## LuNi₃P₂Pt (space group Immm), paired P-on-Ni and Ni-on-P antisites, charge: 0
ML-r²SCAN+rVV10 results
energy to exchange two nearby atoms: 2.52 eV

## Rh₂MoFeTiTa (space group Pnma), paired Ti-on-Rh and Rh-on-Ti antisites, charge: 0
ML-r2SCAN meta-GGA results
energy to exchange two nearby atoms: 0.78 eV

## Zn₂Sn₂S₆ (space group Pc), paired Zn-on-S and S-on-Zn antisites, charge: 0
ML-r2SCAN meta-GGA results
energy to exchange two nearby atoms: 3.51 eV

## La4GeN2 (space group Cmcm), La and Ge on each other's sites, charge: 0
ML-r2SCAN meta-GGA results
energy to exchange two nearby atoms: 4.02 eV

## CaB₂ (calcium diboride) (space group P6/mmm), paired B-on-Ca and Ca-on-B antisites, charge: 0
ML-r2SCAN meta-GGA results
energy to exchange two nearby atoms: 7.34 eV

## Ru₂ThP₂ (space group P3₂21), paired Th-on-Ru and Ru-on-Th antisites, charge: 0
ML-r2SCAN meta-GGA results
energy to exchange two nearby atoms: 4.99 eV

## Pd₂SrAs₄ (space group Fddd), paired Pd-on-Sr and Sr-on-Pd antisites, charge: 0
ML-r2SCAN meta-GGA results
energy to exchange two nearby atoms: 2.95 eV

## Hf₃Y₂Ge₄ (space group Pnma), paired Hf-on-Y and Y-on-Hf antisites, charge: 0
ML-r2SCAN meta-GGA results
energy to exchange two nearby atoms: 0.81 eV